Output of a DFT surrogate for known or invented materials (not calculations):

AlAs0.4375P0.5625/Al0.6875Ga0.3125As0.25P0.75 on GaAs0.875P0.125(001) was studied in ML-HSE06 + SOC (remark: this method failed a lab check), where its electron barrier from the first layer into the second equals 0.07 eV.
Ge/Si1−xGex (x = 0.40625) on a (110) Si0.25Ge0.75 substrate was studied in ML-HSE06 + SOC (remark: this method failed a lab check), where its electron barrier from the first layer into the second equals -0.19 eV.
InAs1−xPx (x = 0.5)/In0.3125Ga0.6875As0.9375P0.0625 on a (001) GaSb substrate was studied in ML-HSE06 + SOC (remark: this method failed a lab check), where its electron barrier from the first layer into the second equals -0.12 eV.
Within ML-HSE06 + SOC, GaAs/GaAs0.25P0.6875Sb0.0625 on a (001) GaAs substrate (remark: this method failed a lab check) is found to have an electron barrier from the first layer into the second of 0.20 eV.
In0.4375Al0.5625As/Hg0.1875Zn0.8125S0.75Te0.25 on InP(001) was studied in ML-HSE06 + SOC (remark: this method failed a lab check), where its electron barrier from the first layer into the second equals -0.31 eV.
Within ML-HSE06 + SOC, Ge/In0.6875Al0.3125P on AlAs0.3125Sb0.6875(001) (remark: this method failed a lab check) is found to have an electron barrier from the first layer into the second of 0.64 eV.
In0.875Ga0.125As0.25P0.75/InxGa1−xAs (x = 0.625) on a (001) InP substrate was studied in ML-HSE06 + SOC (remark: this method failed a lab check), where its electron barrier from the first layer into the second equals -0.28 eV.
Within ML-HSE06 + SOC, In0.8125Al0.1875As/MgS0.5Se0.25Te0.25 on In0.35Ga0.65As(001) (remark: this method failed a lab check) is found to have an electron barrier from the first layer into the second of 0.97 eV.